Estimates, from a fitted model

Columns: ML-estimated elastic stiffness c_12 [gigapascals]; ML-estimated formation energy [eV/atom]
AlCu3 | 117, -0.18
Y₂Te₃ | 19.2, -1.6
Mn₀.₇Zn₃.₃ | 58, -0.07
Mg₂O | 56, -1.9
V₀.₉₅Co₀.₀₅C₀.₈₇₆ | 138, -0.51
KCaF₃ | 22.8, -3.7
Ce₀.₆Sr₀.₄ | 12.1, -0.03
Na₂IrBr₆ | 13.5, -1.0
Cd₂.₁₈₇Mn₀.₂₄₃Fe₀.₄₇Ca₀.₁₂Al₁.₉₈Si₃O₁₂ | 112, -2.8
ordered K₀.₅Rb₀.₅Br | 6.0, -2.0
CuY2PdO5 | 104, -2.5
Ta₀.₁₅Au₀.₈₅ | 152, -0.04
PbMg₀.₄₂Nb₀.₅₈O₃ | 80, -2.3
PdBP | 128, -0.34
NiFe₁.₃Al₀.₇O₄ | 148, -2.0
KBaF₃ | 22.8, -3.7